Estimates, from a fitted model

# ML-estimated ionization potential [eV]
Fe2Cu2O5 = 6.34
SmAsWO6 = 7.88
KCdC3N3O3 (P2_1/c) = 7.28
GeH5I3N2Pb = 5.61
Li0.65Zn0.5Sn1.5Ga0.35N3 (Cmc2_1) = 5.91
Sr2H5C3SI2N4 = 6.63
Cd3H8C14N10O6 = 7.25
H8AuAl2S2BrN4 = 6.51
Cd2IN = 5.98
CH6NSnF3 = 7.38
LiSrP = 3.92
Na6Nd2Te3Mo2O16 = 6.20
ZrBr2.9Cl0.2 = 5.84
KZnBr3 = 7.54
BaCoOF (P4/nmm) = 3.43
CuCl0.8Br0.2 = 6.25
Zn1.31Sn0.69N2 (P6_3mc) = 5.71
rubidium phosphide = 2.03
K3Sb2I9 = 5.93